To the reader: each result here is what a machine-learned model estimates the named functional would give, not a calculation or measurement. Some random noise has been added.

Here the work of separation (relaxed, with the impurity staying on whichever surface gives the lower energy) for Ir(001)/Nb₂C(011̄1) with a sheet density of 2.3e14 sulfur atoms per cm² between film and substrate (remark: this method has passed no lab check, and failed one on pairs that react) is given by estimated r2SCAN+rVV10 as about 3.9 J/m².
System: a pair made of a vacancy on the O sublattice and a Cl interstitial (V_O–Clᵢ) in dicopper oxide (Pn3̄m); functional: estimated HSE06 hybrid DFT; binding energy (neutral pair from neutral constituents, positive = bound): 1.9 eV.
The dopant segregation energy for the zinc-on-Si substitution placed at the CaSi-on-Si(110) interface (remark: an idealized interface), according to estimated r2SCAN meta-GGA, is about -1.35 eV.
Within estimated r2SCAN meta-GGA, the minimum segregation energy (interface minus semiconductor interior, at the most favourable site) for a-Zr₀.₇La₀.₃O₁.₈₅ on Si(001) with a single chromium interstitial at the interface (remark: an idealized interface; a learned potential made the glass) comes to 0.42 eV.
